These calculated values have been blurred a little, so none is exact.

We consider P diffusing interstitially in θ-Al2O3 (1- charge state) (remark: The lowest form's or the saddle's largest moves, in the smaller cell and then in HSE06, add up to over 0.8 Å, so HSE06's value is less sure), for which the approximate r2SCAN migration energy barrier along the [0 1 0] direction is about 0.4 eV.
For the migration energy barrier along the [0 1 0] direction of In diffusing interstitially in θ-Al2O3 (1+ charge state), approximate r2SCAN yields about 1.20 eV.
Approximate HSE06 | Al migration by the interstitial mechanism in ZrO2 (P21/c, monoclinic, charge +3) | migration barrier in the (1 0 0) plane | about 2.6 eV
System: Ni diffusing interstitially in rhombohedral YOF (2+ charge state, unpaired electrons: 2) (remark: In r2SCAN the search met a form with two or more host atoms on other elements' sites, 2.5 eV under the path's top); functional: approximate r2SCAN; migration barrier in the (0 0 1) plane: about 3.1 eV.
The approximate HSE06 functional places the migration barrier in the (0 0 1) plane for Na migration by the vacancy mechanism in BeO (P63mc, wurtzite, on Be's site, paired with a vacancy of Be, charge -3) (remark: The guest and the vacancy have formal charges of one sign, so they may repel, and be kept together only by the definition) at 1.9 eV.
Note on Be diffusing interstitially in rutile GeO2 (2+ charge state): migration energy barrier along the [0 0 1] direction with approximate HSE06 is 0.2 eV.
Result for Au diffusing interstitially in bixbyite Sc2O3 (1+ charge state), approximate HSE06 level, migration barrier for 3D diffusion: 1.1 eV.
Method: approximate r2SCAN; property: migration energy barrier along the [0 0 1] direction; structure: Nb migration by the vacancy mechanism in HfO2 (Pca21, polar orthorhombic, on Hf's site, paired with a vacancy of Hf, charge -3) (remark: The r2SCAN search in the smaller supercell gave a path whose top lies 0.3 eV above this path's highest saddle in that same cell); value: 2.65 eV.
This section concerns vacancy-mediated Ni diffusion on the Be sublattice in wurtzite BeO (2- charge state, unpaired electrons: 2), whose migration barrier in the (0 0 1) plane in approximate HSE06 is about 2.22 eV.
Checked the approximate HSE06 migration energy barrier along the [1 -1 0] direction for F diffusing interstitially in rutile GeO2 (1+ charge state) and got about 2.0 eV.
Within the approximate HSE06 approximation, the migration barrier in the (0 0 1) plane for Ta diffusing interstitially in aluminum nitride AlN (2+ charge state, unpaired electrons: 1) takes the value about 1.92 eV.
The table lists the approximate HSE06 migration barrier in the (0 0 1) plane for Ni diffusing interstitially in rhombohedral YOF (neutral charge state) as 0.35 eV.
The value we adopt for the approximate r2SCAN migration barrier in the (1 0 0) plane of In diffusing interstitially in monoclinic ZrO2 (1+ charge state) is 2.51 eV.
The approximate r2SCAN number for the migration barrier for 3D diffusion of C diffusing interstitially in magnesium oxide MgO (4+ charge state) is about 2.79 eV.
